Formula	Symmetry	Case	Theory	Result
HgMnI4	R-3m	-	ML-r²SCAN+U+rVV10 shifted to the HSE06 gap	optical birefringence (λ → ∞) 0.05
Ho16Ir20SeO3	I4/mmm	-	ML-r²SCAN+rVV10	resistivity × MFP, worst axis 88 ×10⁻¹⁶ Ω m²
SrCa2In2P4	P63/mmc	at 300 K	ML-r²SCAN+rVV10	median heat-carrier MFP 25 nm
Ca6Hf3Ge7Pt2	P4	-	ML-r²SCAN	interband imaginary permittivity ε″ at 0.5 eV 24